Estimated by a model fitted to DFT

Compound & Functional & Remark & Interfacial work of separation [J/m^2] \\
\hline
ScB₁₂(110) deposited on NdCd(110) & surrogate r2SCAN+rVV10 & - & 3.33 \\
Fm-3m CdO(100) on Pnna BiNbO4(110) & surrogate r2SCAN+rVV10 & - & 1.05 \\
NaBiO₃(0001) deposited on Zn₂PN₃(100) & surrogate r2SCAN+rVV10 & - & 0.74 \\
HoTl(110) deposited on LaRh₂(110) & surrogate r2SCAN+rVV10 & - & 3.14 \\
CaMg₂Sb₂(0001) deposited on NaHoS₂(0001) & surrogate r2SCAN+rVV10 & - & 0.71 \\
V₃Sb(110) deposited on YB₆(110) & surrogate r2SCAN+rVV10 & - & 5.51 \\
Fd-3m ScNi2(110) on P63/mmc PtSb(10-11) & surrogate r2SCAN+rVV10 & - & 3.38 \\
YH₂(111) deposited on Ti₃SiC₂(0001) & surrogate r2SCAN+rVV10 & - & 2.34 \\
Cu(111) deposited on RuAl₂(111) & surrogate r2SCAN+rVV10 & this method failed a lab check: work of separation & 2.99 \\
ZrSi₂(021) deposited on Bi₂Se₃O₁₀(100) & surrogate r2SCAN+rVV10 & this method failed a lab check: work of separation & 1.39 \\
Cs₂O(101̄4) deposited on BeTe(110) & surrogate r2SCAN+rVV10 & - & 0.39 \\
LuNbO₄(010) deposited on RbI(110) & surrogate r2SCAN+rVV10 & - & 0.32 \\
CuGaS₂(101) deposited on BaAgP(101̄0) & surrogate r2SCAN+rVV10 & - & 0.67 \\
Cd(101̄0) deposited on Mg₂Si(110) & surrogate r2SCAN+rVV10 & this method failed a lab check: work of separation & 1.19 \\
TaB(001) deposited on BaS(100) & surrogate r2SCAN+rVV10 & this method failed a lab check: work of separation & 1.67 \\
GeAsSe(001) deposited on Ba₂ZnSb₂(010) & surrogate r2SCAN+rVV10 & - & 0.52 \\
tetragonal PbTiO₃(100) deposited on BiO₂(111̄) & surrogate r2SCAN+rVV10 & - & 0.85 \\
Nb₂GaC(0001) deposited on Co₂Al₉(101) & surrogate r2SCAN+rVV10 & - & 4.38 \\
InSe(0001) [P6₃/mmc] deposited on TlBiTe₂(011̄2) & surrogate r2SCAN+rVV10 & - & 0.17 \\
LaPt₂(110) deposited on MoN(101̄1) & surrogate r2SCAN+rVV10 & - & 2.95 \\
Fd-3m LaPt2(110) on F-43m GaP(110) & surrogate r2SCAN+rVV10 & this method failed a lab check: work of separation & 2.11 \\
interface between Li(110) and MgB-terminated MgB₂(101̄4) & surrogate r2SCAN+rVV10 & this method has passed no lab check, and failed one on pairs that react & 2.02 \\
VN(100) deposited on ScTe(101̄1) & surrogate r2SCAN+rVV10 & - & 1.4 \\
PrH₂(110) deposited on TiC(100) & surrogate r2SCAN+rVV10 & - & 1.6 \\
BaO(100) deposited on AcOBr(001) & surrogate r2SCAN+rVV10 & - & 0.16 \\
TaN(112̄0) [P6̄2m] deposited on Ag₂F(011̄1) & surrogate r2SCAN+rVV10 & - & 1.23 \\
NiSb(0001) deposited on CuAu₃(100) & surrogate r2SCAN+rVV10 & - & 2.99 \\
Mo₃B₂(100) deposited on LiZn(111) & surrogate r2SCAN+rVV10 & - & 2.88 \\
PdCu₃(100) deposited on Zr(0001) & surrogate r2SCAN+rVV10 & - & 4.18 \\
P6/mmm HfB2(10-11) on Fm-3m NiSi2(110) & surrogate r2SCAN+rVV10 & - & 2.84 \\
Nb₃Si₂(111) deposited on IrO₂(100) & surrogate r2SCAN+rVV10 & - & 4.65 \\
R-3m GeSb2Te4(0001) on R-3m B(10-11) & surrogate r2SCAN+rVV10 & - & 1.73 \\